Estimated by a model fitted to DFT

Crystal & Functional & Remark & Result \\
\hline
Mo$_{3}$Te$_{4}$(01$\bar{1}$2) (R$\bar{3}$) on ZrO$_{2}$(100) (P4$_{2}$/nmc) & surrogate r2SCAN+rVV10 & this method failed a lab check: work of separation & separation work 0.45 J m⁻² \\
TiSb$_{2}$(112) (I4/mcm) on TiH$_{2}$(101) (I4/mmm) & surrogate r2SCAN+rVV10 & - & separation work 1.8 J m⁻² \\
V$_{2}$C(111) (Pbcn) on BaAg$_{5}$(10$\bar{1}$0) (P6/mmm) & surrogate r2SCAN+rVV10 & - & separation work 2.36 J m⁻² \\
PtSi(011) (Pnma) on MoSi$_{2}$(101) (I4/mmm) & surrogate r2SCAN+rVV10 & - & separation work 2.66 J m⁻² \\
Hf$_{2}$S(0001) (P6$_{3}$/mmc) on AlF$_{3}$(11$\bar{2}$0) (R$\bar{3}$c) & surrogate r2SCAN+rVV10 & this method failed a lab check: work of separation & separation work 1.33 J m⁻² \\
Re(10$\bar{1}$0) (P6$_{3}$/mmc) on Mo(100) (Im$\bar{3}$m) & surrogate r2SCAN+rVV10 & - & separation work 5.25 J m⁻² \\
P42/mnm ZnF2(101) on P42/mnm MgF2(101) & surrogate r2SCAN+rVV10 & - & separation work 1.78 J m⁻² \\
interface between NiAl(110) and YVO$_{4}$(100) (zircon type) & surrogate r2SCAN+rVV10 & this method failed a lab check: a work of adhesion's change between two substrates & ideal work of separation (W$_{sep}$) 0.75 J m⁻² \\
I4/mmm TiGa3(001) on top of I-42m Cu2ZnGeS4(001) & surrogate r2SCAN+rVV10 & this method failed a lab check: work of separation & separation work 1.94 J m⁻² \\
Co$_{2}$MnGa(110) (Fm$\bar{3}$m) on Cu$_{3}$NbSe$_{4}$(110) (P$\bar{4}$3m) & surrogate r2SCAN+rVV10 & this method failed a lab check: work of separation & separation work 1.5 J m⁻² \\
interface between RuAl(110) and WO$_{3}$(010) (monoclinic tungsten trioxide type) & surrogate r2SCAN+rVV10 & this method failed a lab check: a work of adhesion's change between two substrates & ideal work of separation (W$_{sep}$) 1.17 J m⁻² \\
Ir$_{3}$Si$_{4}$(100) (Pnma) on RbSmO$_{2}$(10$\bar{1}$4) (R$\bar{3}$m) & surrogate r2SCAN+rVV10 & this method failed a lab check: work of separation & separation work 1.23 J m⁻² \\
YMg(110) (Pm$\bar{3}$m) on MnTiO$_{3}$(01$\bar{1}$2) (R$\bar{3}$) & surrogate r2SCAN+rVV10 & this method failed a lab check: work of separation & separation work 2.35 J m⁻² \\
Pm-3m TlCl(100) on P-4m2 Ga2AsP(100) [zincblende (110)] & surrogate r2SCAN+rVV10 & - & separation work 0.27 J m⁻² \\
NaCl(100) (Fm$\bar{3}$m) on MgMoO$_{4}$(110) (C2/m) & surrogate r2SCAN+rVV10 & - & separation work 0.24 J m⁻² \\
PtTe$_{2}$(0001) (P$\bar{3}$m1) on BaH$_{2}$(001) (Pnma) & surrogate r2SCAN+rVV10 & this method failed a lab check: work of separation & separation work 0.51 J m⁻² \\
Pm-3m YPd3(110) on Pm-3m TbHg(100) & surrogate r2SCAN+rVV10 & - & separation work 3.52 J m⁻² \\
interface between K(110) and Mg-terminated MgB$_{2}$(0001) (aluminium diboride type) & surrogate r2SCAN+rVV10 & this method has passed no lab check, and failed one on pairs that react & ideal work of separation (W$_{sep}$) 0.57 J m⁻² \\
Ti(0001) (P6$_{3}$/mmc) on Ag(100) (Fm$\bar{3}$m) & surrogate r2SCAN+rVV10 & - & separation work 3.14 J m⁻² \\
AcH$_{2}$(111) (Fm$\bar{3}$m) on Sr$_{4}$As$_{2}$O(101) (I4/mmm) & surrogate r2SCAN+rVV10 & this method failed a lab check: work of separation & separation work 0.76 J m⁻² \\
ScPd$_{3}$(110) (Pm$\bar{3}$m) on CuInO$_{2}$(11$\bar{2}$0) (R$\bar{3}$m) & surrogate r2SCAN+rVV10 & this method failed a lab check: work of separation & separation work 2.88 J m⁻² \\
Ti$_{6}$Ge$_{5}$(010) (Ibam) on ZnSiN$_{2}$(010) (Pna2$_{1}$) & surrogate r2SCAN+rVV10 & this method failed a lab check: work of separation & separation work 2.48 J m⁻² \\
CaAgAs(10$\bar{1}$0) (P$\bar{6}$2m) on SrGeTeO$_{6}$(11$\bar{2}$2) (P312) & surrogate r2SCAN+rVV10 & - & separation work 1.58 J m⁻² \\
HfH$_{2}$(101) (I4/mmm) on RhSi(111) (P2$_{1}$3) & surrogate r2SCAN+rVV10 & - & separation work 3.18 J m⁻² \\
GaBO$_{3}$(10$\bar{1}$1) (R$\bar{3}$c) on Mg$_{2}$Sn(110) (Fm$\bar{3}$m) & surrogate r2SCAN+rVV10 & - & separation work 1.37 J m⁻² \\
CoSi$_{2}$(110) (Fm$\bar{3}$m) on LaMg$_{3}$(111) (Fm$\bar{3}$m) & surrogate r2SCAN+rVV10 & - & separation work 2.98 J m⁻² \\
AuZn(111) (Pm$\bar{3}$m) on Pd$_{3}$S(001) (Cmcm) & surrogate r2SCAN+rVV10 & - & separation work 2.85 J m⁻² \\
Ni$_{3}$Sn$_{4}$(100) (C2/m) on PtGe$_{2}$(010) (Pnnm) & surrogate r2SCAN+rVV10 & - & separation work 2.37 J m⁻² \\
AcH$_{2}$(110) (Fm$\bar{3}$m) on NbGe$_{2}$(10$\bar{1}$0) (P6$_{2}$22) & surrogate r2SCAN+rVV10 & - & separation work 1.58 J m⁻² \\
Cmcm ZrSi2(001) on P63/mmc Os(0001) & surrogate r2SCAN+rVV10 & - & separation work 4.13 J m⁻² \\
R-3m Bi2Te2S(0001) on P42/nmc ZrO2(101) & surrogate r2SCAN+rVV10 & - & separation work 0.32 J m⁻² \\
interface between CuAu(101) and YSi(010) (CrB type) & surrogate r2SCAN+rVV10 & this method has passed no lab check, and failed one on pairs that react & ideal work of separation (W$_{sep}$) 2.31 J m⁻² \\